1. MgSmNaF6 (P3): ML-DFT-r2SCAN bulk modulus 93 GPa
2. Ru(0001)/Ni2B(112): ML-r2SCAN+rVV10 (remark: this method failed a lab check) work of separation 4.71 J/m²
3. HfTe2S (P21/m), (10-3) surface: ML-r2SCAN+D4 work function 4.69 eV
4. glassy boron phosphorus silicon lithium oxide (P/(B+P+Si+Li) = 0.19, Si/(B+P+Si+Li) = 0.16, Li/(B+P+Si+Li) = 0.11): ML-r2SCAN with HSE06's shift (remark: a learned potential made the glass; this method failed a lab check) estimated Tauc gap 7.70 eV
5. Au3CsSe2 (P-3m1): ML-r2SCAN and r2SCAN+rVV10 static permittivity 8.3
6. BaYMn2O6 (C2/m): ML-r2SCAN+U bulk modulus 163 GPa
7. MoYTlO6 (P321): ML-DFT-HSE06 energy of formation -2.03 eV per atom
8. amorphous Sb20Ge33S21Te26: ML-r2SCAN+rVV10 (remark: a learned potential made the glass) density 5.04 g/cm³